film of Fm-3m ThP(100) on P4/nmm SnO(001), fit 2 by ML-r²SCAN+rVV10 with HSE06 band edges (remark: this method failed a lab check) -> Schottky barrier height for electrons -0.3 eV
TiGe4O10(-112) slab (space group P-1, triclinic) by ML-r²SCAN+rVV10 -> γ_surf 1.4 J/m2
Si(110) with a Fe2B overlayer, with Al segregation by ML-r²SCAN with HSE06 band edges (remark: this method failed a lab check) -> Schottky barrier height for electrons 0.5 eV
SnBr3 (tin bromide) (space group P63/mcm, hexagonal) by ML-HSE06 -> predicted VBM–CBM gap 0.4 eV
Ta2Ru2SbAs (space group Pm, monoclinic), Sb_i by ML-r²SCAN with HSE06 band edges (remark: further charges may be stable) -> donor level (+/0) above Ev 1.0 eV
P41212 SiO2(100)/Pnma SrSnO3(001) by ML-r²SCAN+rVV10 with HSE06 band edges -> valence band offset of SiO2 with respect to SrSnO3 -1.0 eV
Na3AsS4 (space group I-43m, cubic), V_Na by ML-HSE06 (remark: further charges may be stable) -> donor level (+/0) above Ev 0.4 eV
Sr3CdSe4 (strontium cadmium selenide) (space group I-43m, cubic) by ML-r2SCAN -> formation enthalpy -1.9 eV per atom
I4/mmm Ca2ZnN2(001)/Pca21 ZrO2(100) by ML-r²SCAN+rVV10 with HSE06 band edges -> valence band offset of Ca2ZnN2 with respect to ZrO2 3.2 eV
Fm-3m LiCl(100) on Immm Rb2PtS2(011), fit 3 by ML-r²SCAN+rVV10 with HSE06 band edges -> valence band offset of LiCl with respect to Rb2PtS2 -3.8 eV
Sr2Pt2Au intermetallic (space group Immm, orthorhombic) by ML-r²SCAN, from the Fermi surface -> direction-averaged plasma frequency 4.1 eV
Np3Te2 (neptunium telluride) (space group I4/mmm, tetragonal), Np–Te antisite pair, charge: 0 by ML-r²SCAN+rVV10 -> site-exchange energy for two neighboring atoms 3.6 eV